Crystal  Space group  Functional  Lowest volume plasmon energy E_p [eV]
La2GeSn2  P63/mmc  ML-r²SCAN+rVV10  12.9
SrZnAl3  I4mm  ML-r2SCAN  12.8
La6Ti5Zn3Co3W  P4/mmm  ML-r2SCAN  12.4
Zn2Mg5In  Amm2  ML-r2SCAN  11.5
Ag6Ba2Al3  R-3m  ML-r2SCAN  8.6
LaSrZnGa  F-43m  ML-r2SCAN  11.0
MnAl6GaCo12  C2  ML-r2SCAN  18.8
ZrCu5  Cmmm  ML-r2SCAN  13.7
BaPd3Y4O12  Im-3  ML-r2SCAN  2.9
Ba4PdSb12  Im-3m  ML-r2SCAN  12.3
TiCu3BIr2Pd12  Cm  ML-r2SCAN  13.2
Li2Th2Si3  Cmcm  ML-r2SCAN  15.0